Estimates, from a fitted model

Columns: ML-estimated bulk modulus [gigapascals]; ML-estimated Debye temperature [K]
NdSi12Au4 | 121, 362
Al9Ga2Ba | 64, 384
V3Pr3Ba2Ge8N16 | 128, 452
Os4ScAs12 | 149, 363
DyCsGe2O6 | 69, 348
Pb0.92Na0.08Se | 50, 166
Co0.5Mn0.5 | 168, 466
MnCoO2 | 158, 468
NaH5N2 | 14.0, 391
Cr0.7232Y0.1808Ta4S8 | 98, 307
YMg2As2 | 58, 358
ZnTeO4 | 162, 474
Al4Be2Si3O14 | 172, 823
Ge2TeO | 29.0, 192
SiSe | 27.1, 244
Li1.69Zn0.31Mn2O7 | 45.8, 398
ZrN1.14Zn0.06 (space group Fm-3m) | 227, 588
IrMnO4 | 268, 507
Ba0.8Sr0.2N6 | 37.7, 265
Mo3Sb5.35Te1.65 | 111, 286
Sr3Fe2Si3O12 | 136, 597
Cd2Sb2GeSiO10 | 109, 387
PtMnFe2 | 164, 333
FeCl2O6 | 20.3, 261
OsPd3Cs | 82, 182
NiZnF4 | 108, 430
TiPbO4 | 178, 433
In0.4851Al0.0539Nb3Te4 | 73, 209
SrRh4Sb12 | 95, 253
AlRbH4 | 10.1, 235
BIr2 | 332, 330
O7Ru2Tm2 | 200, 457